ML-r2SCAN+rVV10 with HSE06 band edges predicts that cubic ZrO₂(110) on TlErS₂(0001) (remark: 4f levels left out) has a barrier height for holes going from ZrO₂ to TlErS₂ of -2.54 eV. ML-r2SCAN+rVV10 with HSE06 band edges predicts that P-3m1 Ge2Sb2Te5(0001) on Pmn21 Cu2HgSiSe4(010) has a barrier height for holes going from Ge₂Sb₂Te₅ to Cu₂HgSiSe₄ of 0.76 eV. ML-r2SCAN+rVV10 with HSE06 band edges gives LuPO₄(110) on KBr(110) a barrier height for holes going from LuPO₄ to KBr of -1.35 eV. ML-r2SCAN+rVV10 with HSE06 band edges predicts that GaO₂H(100) on SrN₆(113) has a barrier height for holes going from GaO₂H to SrN₆ of -1.40 eV. ML-r2SCAN+rVV10 with HSE06 band edges gives InPS₄(100) on TlAlF₄(001) a barrier height for holes going from InPS₄ to TlAlF₄ of -0.67 eV. ML-r2SCAN+rVV10 with HSE06 band edges predicts that Ac₂O₃(0001) on WSe₂(0001) has a barrier height for holes going from Ac₂O₃ to WSe₂ of -1.00 eV. ML-r2SCAN+rVV10 with HSE06 band edges predicts that KAuO₂(011) on AgAlS₂(101), fit 2 has a barrier height for holes going from KAuO₂ to AgAlS₂ of -0.71 eV. ML-r2SCAN+rVV10 with HSE06 band edges gives AlAs(110) on tetragonal ZrO₂(101) a barrier height for holes going from AlAs to ZrO₂ of 3.53 eV. ML-r2SCAN+rVV10 with HSE06 band edges gives Bi₂Te₃(0001) on RbH(110) a barrier height for holes going from Bi₂Te₃ to RbH of -0.25 eV. ML-r2SCAN+rVV10 with HSE06 band edges gives InGaSb₂(001) [zincblende (100)] on Ba₃V₂O₈(0001) a barrier height for holes going from InGaSb₂ to Ba₃V₂O₈ of 3.90 eV. ML-r2SCAN+rVV10 with HSE06 band edges predicts that MgF₂(110) on SrO(100) has a barrier height for holes going from MgF₂ to SrO of -5.35 eV. ML-r2SCAN+rVV10 with HSE06 band edges predicts that InN(0001)A on Bi₂Ti₄O₁₁(100) has a barrier height for holes going from InN to Bi₂Ti₄O₁₁ of 1.08 eV. ML-r2SCAN+rVV10 with HSE06 band edges gives GaP(111)B on ilmenite-type CaSnO₃(0001) a barrier height for holes going from GaP to CaSnO₃ of 3.50 eV. ML-r2SCAN+rVV10 with HSE06 band edges gives R-3m LaCuO2(01-12) on Fd-3m ZnGa2O4(100), fit 2 a barrier height for holes going from LaCuO₂ to ZnGa₂O₄ of 2.29 eV. ML-r2SCAN+rVV10 with HSE06 band edges predicts that La₂Si₂O₇(001) on Bi₂OS₂(001) has a barrier height for holes going from La₂Si₂O₇ to Bi₂OS₂ of -2.34 eV. ML-r2SCAN+rVV10 with HSE06 band edges gives R-3m Bi2Te3(0001) on P63mc InN(11-20) a barrier height for holes going from Bi₂Te₃ to InN of 0.28 eV. ML-r2SCAN+rVV10 with HSE06 band edges gives BaZrO₃(110) on CaAgP(101̄0) a barrier height for holes going from BaZrO₃ to CaAgP of -3.93 eV. ML-r2SCAN+rVV10 with HSE06 band edges predicts that Ca₃SiO(110) on Ca₂ZnN₂(001) has a barrier height for holes going from Ca₃SiO to Ca₂ZnN₂ of 1.35 eV. ML-r2SCAN+rVV10 with HSE06 band edges gives Cu₃VSe₄(100) on Bi₂Te₃(0001) a barrier height for holes going from Cu₃VSe₄ to Bi₂Te₃ of 0.32 eV. ML-r2SCAN+rVV10 with HSE06 band edges gives SrTiO₃(100) on InSbS₃(001) a barrier height for holes going from SrTiO₃ to InSbS₃ of -0.23 eV. ML-r2SCAN+rVV10 with HSE06 band edges predicts that Sb₂Te₃(0001) on KH(100) has a barrier height for holes going from Sb₂Te₃ to KH of 0.34 eV. ML-r2SCAN+rVV10 with HSE06 band edges predicts that F-43m GaP(100) on F-43m ScPdSb(110) has a barrier height for holes going from GaP to ScPdSb of -1.04 eV. ML-r2SCAN+rVV10 with HSE06 band edges gives Ag₂MoO₄(110) on La₂TiO₅(001) a barrier height for holes going from Ag₂MoO₄ to La₂TiO₅ of 0.61 eV. ML-r2SCAN+rVV10 with HSE06 band edges predicts that LaP(100) on Si(111) has a barrier height for holes going from LaP to Si of 0.26 eV. ML-r2SCAN+rVV10 with HSE06 band edges predicts that F-43m CdTe(110) on Fddd BaAu2P4(001) has a barrier height for holes going from CdTe to BaAu₂P₄ of -0.35 eV. ML-r2SCAN+rVV10 with HSE06 band edges predicts that K₃OI(100) on Ca₃BiN(110) has a barrier height for holes going from K₃OI to Ca₃BiN of -2.48 eV. ML-r2SCAN+rVV10 with HSE06 band edges predicts that As₂S₃(010) on c-BN(100) has a barrier height for holes going from As₂S₃ to BN of 0.55 eV. ML-r2SCAN+rVV10 with HSE06 band edges gives P-43m Cu3NbS4(110) on Cmc21 BaZnF4(010) a barrier height for holes going from Cu₃NbS₄ to BaZnF₄ of 4.20 eV. ML-r2SCAN+rVV10 with HSE06 band edges gives Si₃Ge(110) [diamond structure (100)] on ZnIn₂Se₄(001), fit 2 a barrier height for holes going from Si₃Ge to ZnIn₂Se₄ of 0.96 eV. ML-r2SCAN+rVV10 with HSE06 band edges predicts that LaSeF(101̄0) on MgSiAs₂(100) has a barrier height for holes going from LaSeF to MgSiAs₂ of -1.18 eV. ML-r2SCAN+rVV10 with HSE06 band edges gives AgAlS₂(110) on Si₃Ge(112) [diamond structure (110)] a barrier height for holes going from AgAlS₂ to Si₃Ge of -1.78 eV. ML-r2SCAN+rVV10 with HSE06 band edges gives P-3m1 MgCl2(0001) on Fm-3m CsH(100), fit 4 a barrier height for holes going from MgCl₂ to CsH of -5.35 eV.